Machine-learning estimates for possibly hypothetical materials.

NbB2 on Si(110) was studied in ML-r2SCAN with HSE06 band edges (remark: this method failed a lab check), where its electron barrier equals 0.45 eV.
a V2AlC contact to InAlAs2(110) was studied in ML-r2SCAN with HSE06 band edges (remark: this method failed a lab check), where its electron barrier equals 0.28 eV.